Estimates from a network trained on simulations for real and hypothetical materials (not first-principles results)

N1 S2 Sb3 Se2 in #31 was studied in ML-r²SCAN, of the electrons alone, at long wavelengths, where its refractive index equals 3.55. Mg4 N12 Np6 O1 in #217 was studied in ML-r2SCAN, where its refractive index equals 3.18. C1 F7 N3 Sr2 Zr2 in #1 was studied in ML-r²SCANh, of the electrons alone, at long wavelengths, where its refractive index equals 1.67. Within ML-HSE06, TlAuF6 in R-3m is found to have a refractive index of 1.68. Within ML-r²SCAN+rVV10 and HSE06, K1 Li1 Se3 U1 in #63 is found to have a refractive index of 2.25. Mg6Sn2Si in Immm was studied in ML-HSE06, where its refractive index equals 3.80. Within ML-HSE06, NaCl-type LiI is found to have a refractive index of 1.98. Within ML-HSE06, KPaO2(NO3)3 in C2/c is found to have a refractive index of 1.571. Within ML-HSE06, Ag1 Ba1 Ga2 Se4 in #82 is found to have a refractive index of 2.61. Ba3 Se1 Te2 in #164 was studied in ML-HSE06, where its refractive index equals 2.26. Within ML-HSE06, As1 Li1 S4 Zn1 in #25 is found to have a refractive index of 2.16. Within ML-r2SCAN, La3BiS6 in R-3 is found to have a refractive index of 2.49. Within ML-r²SCAN+U and HSE06, Fe1 O3 Y1 in #194 is found to have a refractive index of 2.12. Al6 Mg2 N4 P8 Si3 Zn1 in #31 was studied in ML-r²SCAN and r²SCAN+rVV10, where its refractive index equals 2.62. Mg4Se3Te in R3m was studied in ML-HSE06, where its refractive index equals 2.12. PbFeO3 in P1 was studied in ML-HSE06, where its refractive index equals 2.65.